Estimates, from a fitted model

Each compound, then its ML-estimated indentation hardness [GPa]
TiNbVWN 9.2
Ni5BTe2Ir 4.69
AsGaS4 2.20
SrLaCuS3 2.65
Ho3CuGeSe7 4.10
EuLaPt3Au 4.42
NdBIr3 7.0
La5Co3 2.01
Hf0.9Nb0.1B2 20.1
Os2Sn3 5.6
Al4TeFeMnNi (Pm-3m) 5.2
Mo0.95Sc0.05 3.93
Gd3Ni4 3.36
Gd8S 1.34
GdTi2Cl2 2.59
Lu5Ni2O12 11.5
Nd2BaGe2 2.88
GdRh3Si 5.6
Lu2Pb2O7 10.2
Hf0.9Zr0.1O2 10.7
CuCd3InS5 1.93
NiSi0.95Ge0.05 4.16
Nd2CdGe2 4.07
Nb5GeB2 17.4